Surrogate-model predictions for possibly hypothetical materials (not first-principles results).

ML-r²SCAN with HSE06 band edges predicts that Zr incorporated on the B sublattice (ZrB) in BaYO(BO3) (space group Amm2) (remark: further charges may be stable) has a (0/+) level relative to the valence band maximum of 4.26 eV.

an ML model of a dielectric-dependent hybrid+SOC predicts that a β-(AlxGa1−x)2O3 (x = 0.625)/β-(AlxGa1−x)2O3 (x = 0.375) heterostructure, coherently strained to (010)-oriented β-AlGaO3 (remark: this method failed a lab check) has a valence band step from β-Al0.75Ga1.25O3 to β-Al1.25Ga0.75O3 of -0.10 eV.

ML-hybrid DFT (HSE06) gives TeSe4O (space group P21) an optical dielectric constant of 7.96.

ML-r²SCAN with HSE06 band edges gives Te on Zn's site in Zn4TeSe2S (space group P-421m) (in the growth that favours it most) (remark: further charges may be stable) a formation energy with the Fermi level at midgap of 2.14 eV.